Rough figures, taken from calculations and perturbed at random.

The approximate r2SCAN data give the solute-vacancy binding energy (positive when binding is favorable) for Ge migration by the vacancy mechanism in Ir (Fm-3m, fcc, on Ir's site, paired with a vacancy of Ir) as 0.30 eV.
Density functional theory with approximate HSE06+SOC puts the valence band offset of the first layer with respect to the second layer for the AlxGa1−xAs (x = 0.6875)/AlAs interface, pseudomorphic on Al0.6875Ga0.3125As(001) at about 0.1 eV.
The approximate r2SCAN result for the energy of segregation to the interface from within Si0.5Ge0.5 of substitutional P on Ge or Si sites at the Si0.5Ge0.5/Si(001) interface (0.84×10¹⁴ per cm²) (remark: the alloy is an ordered stand-in) is about -0.15 eV.
Checked the approximate r²SCAN+rVV10 work of separation (WoS) for ZrMo2 (111)/Ti6O (0001) and got about 6.0 J m⁻².
We consider an Al–Y defect pair (Al_Hf–Y_Hf) in monoclinic HfO2 (P21/c, no. 14) (remark: the host may rearrange around Al_Hf–Y_Hf(0); the host may rearrange around Al_Hf(+1)), for which the approximate PBE0 binding energy of the complex for (Al_Hf–Y_Hf)^0 from Al_Hf^+ + Y_Hf^- (isolated defects minus complex) is about 1.75 eV.
Turning to IrGe on α-Ga2O3(11-20) (remark: this method failed its lab check), the approximate r²SCAN with HSE06 band edges n-SBH amounts to about 1.46 eV.
Approximate HSE06 (Ansatz, on a learned potential's structure, coarse mesh) per-defect segregation energy for a Σ5(210) grain boundary in Ir with substitutional Cl at the loose site: -2.57 eV.
Method: approximate r2SCAN; property: single-vacancy formation energy; structure: vacancy-assisted diffusion of substitutional Si on Ir sites in Ir; value: 1.71 eV.
We consider F migration by the vacancy mechanism in Ga2O3 (C2/m, β-phase, on O's site, paired with a vacancy of O, charge +3) (remark: The guest and the vacancy have formal charges of one sign, so they may repel, and be kept together only by the definition), for which the approximate HSE06 maximum E_saddle among steps that move the dopant is about 1.2 eV.
Here the unrelaxed W_sep for largely disordered Cu3Sr on amorphous HfSiO4 with 7 O/nm² between them (remark: a learned potential made the glass) is given by approximate r2SCAN as 1.73 J m⁻².
The entry for the Rh Σ11(113) GB with S substituted at its most open site records the approximate r²SCAN (VASP, on a learned potential's structure, coarse mesh) per-defect segregation energy as -0.9 eV.
Within approximate HSE06+SOC, the valence band offset of the first layer with respect to the second layer for the Ge/Si1−xGex (x = 0.5) interface, pseudomorphic on Si0.25Ge0.75(001) comes to 0.40 eV.
The approximate r²SCAN (VASP, on a learned potential's structure, cutoff ev: 450, mesh ang: 32) prediction for the per-defect segregation energy of a Σ3(112) GB in Cu with S segregated to the large-volume substitutional site is about -0.51 eV.
The approximate r2SCAN value of the binding energy of the complex for (Al_Zr–Sr_Zr)^0 from Al_Zr^0 + Sr_Zr^0 (isolated defects minus complex) for an Al–Sr defect pair (Al_Zr–Sr_Zr) in monoclinic ZrO2 (P21/c, no. 14) (remark: the host may rearrange around Al_Zr–Sr_Zr(0); the host may rearrange around Sr_Zr(0)) is 1.3 eV.
Using approximate r2SCAN, we find that the ΔG_seg (bulk → GB) for platinum containing dissolved nickel at 400 kelvin is 0.1 eV.
Method: approximate r²SCAN+rVV10 with HSE06 band edges; property: conduction band offset of the film with respect to the substrate; structure: BAs (110) on top of rhombohedral CuAlO2 (01-12); value: about -1.09 eV.
